Approximate values from a learned model for possibly hypothetical materials (not calculations).

ML-r2SCAN+rVV10 run on Zr2Ni(101)/ZrTe5(010) interface (remark: this method failed a lab check) finished: work of separation = 2.09 J/m²
ML-r2SCAN+rVV10 run on ZrSiS(001)/LaCu2(0001) interface (remark: this method failed a lab check) finished: work of separation = 1.75 J/m²
ML-r2SCAN+rVV10 run on YTaO4(11-1)/AgCu2PS4(010) interface (remark: this method failed a lab check) finished: work of separation = 0.58 J/m²
ML-r2SCAN+rVV10 run on V3Sn(100)/La2Sn2O7(100) interface (remark: this method failed a lab check) finished: work of separation = 3.35 J/m²
ML-r2SCAN+rVV10 run on Pt3Ge2(001)/LaGaO3(100) interface (remark: this method failed a lab check) finished: work of separation = 1.28 J/m²
ML-r2SCAN+rVV10 run on CdF2(110)/Sr3BiN(110) interface (remark: this method failed a lab check) finished: work of separation = 1.82 J/m²
ML-r2SCAN+rVV10 run on ThTe(110)/bcc W(110) interface (remark: this method failed a lab check) finished: work of separation = 2.85 J/m²
ML-r2SCAN+rVV10 run on TiRu(110)/BaAgSb(0001) interface (remark: this method failed a lab check) finished: work of separation = 0.88 J/m²
ML-r2SCAN+rVV10 run on SrWO4(001)/MnIr(110) interface (remark: this method failed a lab check) finished: work of separation = 1.43 J/m²
ML-r2SCAN+rVV10 run on P-4m2 InGaP2(100) [zincblende (110)] on F-43m AlSb(110) (remark: this method failed a lab check) finished: work of separation = 1.16 J/m²
ML-r2SCAN+rVV10 run on Cr2AlC(0001)/HfSi2(010) interface (remark: this method failed a lab check) finished: work of separation = 5.36 J/m²
ML-r2SCAN+rVV10 run on TmTl(100)/Ca3WO6(010) interface (remark: this method failed a lab check) finished: work of separation = 2.76 J/m²
ML-r2SCAN+rVV10 run on Pbam Ru5Si3(110) on Ia-3 Lu2O3(110) (remark: this method failed a lab check) finished: work of separation = 1.92 J/m²
ML-r2SCAN+rVV10 run on Ba2MgWO6(110)/bcc W(110) interface (remark: this method failed a lab check) finished: work of separation = 1.93 J/m²
ML-r2SCAN+rVV10 run on Fm-3m TaN(100) on R-3m Bi2Se3(0001) (remark: this method failed a lab check) finished: work of separation = 1.05 J/m²
ML-r2SCAN+rVV10 run on NbSe2(0001)/PtTe(0001) interface (remark: this method failed a lab check) finished: work of separation = 0.42 J/m²